{"formula": "In0.6875Al0.3125As0.6875Sb0.3125/In0.875Ga0.125P interface, (001) orientation, at the in-plane lattice constant of GaSb", "xc": "ML-HSE06 + spin-orbit coupling", "remark": "this method failed a lab check", "electron barrier from the first layer into the second [eV]": -0.05}
{"formula": "In0.3125Al0.6875As/Zn0.9375Cd0.0625Te interface, (001) orientation, at the in-plane lattice constant of GaAs", "xc": "ML-HSE06 + spin-orbit coupling", "remark": "this method failed a lab check", "electron barrier from the first layer into the second [eV]": 0.26}
{"formula": "GaAs0.5625P0.4375/In0.1875Al0.5625Ga0.25As interface, (001) orientation, at the in-plane lattice constant of GaP", "xc": "ML-HSE06 + spin-orbit coupling", "remark": "this method failed a lab check", "electron barrier from the first layer into the second [eV]": -0.36}
{"formula": "InAs0.5625P0.4375/In0.5Ga0.5As0.75P0.25 on InP(001)", "xc": "ML-HSE06 + spin-orbit coupling", "remark": "this method failed a lab check", "electron barrier from the first layer into the second [eV]": 0.09}